{"formula": "Sr4Ca12FePd4Ru3", "sg": "C2/c", "xc": "ML-r2SCAN", "Fermi-level DOS including spin-orbit effects [per eV per atom]": 0.533}
{"formula": "La4Y3MgTe8", "sg": "R-3m", "xc": "ML-r2SCAN+rVV10", "Fermi-level DOS including spin-orbit effects [per eV per atom]": 0.582}